Rough figures, taken from calculations and perturbed at random.

In the approximate DFT (r2SCAN) description of W-vacancy-assisted migration of W-site Cr in bcc W (remark: The final single points moved r2SCAN's barrier by +0.25 eV, so it depends on the k-points, or on which electronic state a run finds), the vacancy formation energy is about 3.62 eV.
Turning to Ca3BiN(110)/SiC2N4(110), the approximate r2SCAN+rVV10 with HSE06 band edges valence offset (film less substrate) amounts to about 2.8 eV.
For the binding energy (positive if they attract) (between neutral defects) for antisite Si on the Hf sublattice adjacent to the H interstitial in zircon-type HfSiO4, the approximate hybrid DFT (HSE06) value is 2.13 eV.
For a system consisting of migration of the Ge interstitial in zircon-type HfSiO4 (net charge 0) (remark: The lowest form's or the saddle's largest moves, in the smaller cell and then in HSE06, add up to over 0.8 Å, so HSE06's value is less sure), the approximate DFT (r2SCAN) migration barrier (along [0 0 1]) is about 0.44 eV.
For the lowest energy found relative to the nearest pair (charge +2, 3.56 Å apart) of a S substitutional adjacent to a Sn substitutional in cubic diamond (C), approximate DFT (r2SCAN) yields about -1.1 eV.
Approximate DFT (r2SCAN) predicts the migration barrier (in all three dimensions) for Zn migration by the interstitial mechanism in GaP (F-43m, zinc-blende, charge 0) to be about 1.0 eV.
If you need the unrelaxed work of separation for crystalline NbC on amorphous HfSiO4 with 4.5 O/nm² between them (remark: a learned potential made the glass), approximate DFT (r2SCAN) gives about 2.0 J/m².
Method: approximate DFT (r2SCAN); property: segregation energy at the deepest site; structure: Te-doped Pt at 450 K; value: about -1.4 eV.
According to approximate DFT (r2SCAN), the upper bound on the migration barrier (in all three dimensions) for Zn migration by the interstitial mechanism in SnO2 (P42/mnm, rutile, charge +2) (remark: The lowest form's or the saddle's largest moves, in the smaller cell and then in HSE06, add up to over 0.8 Å, so HSE06's value is less sure) equals 2.04 eV.
[approximate r2SCAN+rVV10 with HSE06 band edges] The valence offset (film less substrate) for CsPbCl3(110)/GeSe(001) is about -0.48 eV.
We report the approximate hybrid DFT (HSE06) binding energy (positive if they attract) (In_Hf(-1) + Cu_i(+3) → In_Hf–Cu_i(+2)) for In on Hf's site next to interstitial Cu in monoclinic HfO2 (P21/c) as 1.2 eV.
For Hf at the Al position adjacent to Zn at the Al position in α-Al2O3 (R-3c), we find the approximate DFT (r2SCAN) transition level above valence band (+2/+1) to be -0.1 eV.
Applied to C for Si in plane 4 (site 1, with 2 Ge and 2 Si as neighbours) at a contact of amorphous Ti0.62(Si,Ge)0.38 on Si0.5Ge0.5, sample 1, approximate HSE06+SOC gives the segregation energy from the bulk as about -0.4 eV.
The short answer is that the approximate DFT (r2SCAN) metastable transition level above valence band (-1/-2) for C at the O position adjacent to the O vacancy in ordered Hf0.5Zr0.5O2 (Pc, chemically ordered alloy) is 3.23 eV.
System: the Mg0.3125Hg0.6875Te/Cd0.8125Hg0.1875Te interface, strained to CdTe (001); functional: approximate HSE06+SOC; electron barrier from the first layer into the second: about 0.14 eV.
Note on Sr2NI(10-14)/RbHoSe2(10-14) (remark: 4f levels left out): conduction offset (film less substrate) with approximate r2SCAN+rVV10 with HSE06 band edges is -0.49 eV.
